| Formula | Symmetry | Method | Remark | Result |
|---|---|---|---|---|
| Au₃AlSn | No. 12 | ML-DFT-r2SCAN | - | Drude plasma energy ħΩ_p 5.71 eV |
| BaF₂(111) (Fm-3m)/AlInAs₂(100) (P-4m2) [zincblende (110)], lattice match 2 | - | ML-r²SCAN+rVV10 | this method failed a lab check | ideal work of separation (W_sep) 0.98 J/m2 |
| C₁₆H₁₂O₂S | No. 2 | ML-DFT-HSE06 | - | predicted band gap 3.41 eV |
| Y₂GaPbS₂ | No. 59 | ML-r²SCAN+rVV10 | - | predicted band gap 0.00 eV |